Estimates for ideal, clean interfaces

Calculations on the Cs2PtC2(11-20)/ZnO(10-10) interface with ML-estimated r2SCAN+rVV10 yield a separation work of 0.95 J m-2. Calculations on the ZrGe2(010)/LaPb3(100) interface with ML-estimated r2SCAN+rVV10 yield a separation work of 2 J m-2. Calculations on the Ti8C5(01-12)/SnO(001) interface with ML-estimated r2SCAN+rVV10 (remark: this method failed a lab check: work of separation) yield a separation work of 0.94 J m-2. With ML-estimated r2SCAN+rVV10, we obtain for the Sr3GeO(100)/ferroelectric orthorhombic ZrO2(110) interface a separation work of 1.65 J m-2.